Estimates, from a fitted model

ML-estimated C_44 [GPa]:
Rb₃SbI₆Cl₈, 4.5
PdAs, 36
Zr₀.₉₆Pt₀.₀₄, 31
SiTe₂O₈, 70
Re₀.₉Fe₀.₁ (P6₃/mmc), 170
LiAgSO₄, 15
SrInFe₄ (F4̄3m), 44
Ho₀.₀₁Bi₀.₉₉I₃, 9